Task: estimate the ML-LDA result for the Pd6Co2Fe (40-1) surface (#12).
Answer: work function 5.15 eV

Task: estimate the ML-r2SCAN+rVV10 result for BeAg2K2Cl6 (#12).
Answer: average electron effective mass 0.49 mₑ

Q: What does ML-r2SCAN give for the ordered Ta0.875Nb0.125 (116) surface (#139)?
A: The work function is 4.54 eV.

Q: What does ML-r2SCAN give for a-Nb–Zr–W–O–N (27.7 at.% Nb, 7.2 at.% Zr, 1.1 at.% W, 17.9 at.% O and 46.1 at.% N) (remark: a learned potential made the glass)?
A: The dielectric constant κ (static) is 31.8.

Task: estimate the ML-r2SCAN with HSE06's shift result for a-In–Ge–W–Al–O (18 at.% In, 10.1 at.% Ge, 5.5 at.% W, 1 at.% Al and 65.3 at.% O) (remark: a learned potential made the glass; this method failed a lab check).
Answer: estimated optical gap E_opt from Tauc extrapolation 3.59 eV

Task: estimate the ML-r2SCAN with HSE06 band edges result for the ScB2/AlN(10-10) interface (remark: this method failed a lab check).
Answer: Schottky barrier to the conduction band 2.56 eV

Task: estimate the ML-r2SCAN+U result for the BaBi3Sb3TiO12 (10-17) surface (#146).
Answer: surface energy 0.48 J/m²

Q: What does ML-HSE06 give for RuP3O9 (P-1)?
A: The ε_∞ is 2.75.

Q: What does ML-r2SCAN give for Al7ZnFe4 (#164)?
A: The shear modulus μ is 79 GPa.

Task: estimate the ML-r2SCAN result for Cd4BPS4 (#160).
Answer: ΔE_f -0.58 eV per atom

Task: estimate the ML-r2SCAN+rVV10 result for SnAgGeTe3 (#11).
Answer: plasma frequency 2.68 eV

Task: estimate the ML-rev-vdW-DF2 result for Zn8Al7Be2N7O10 (#74).
Answer: estimated energy band gap 1.70 eV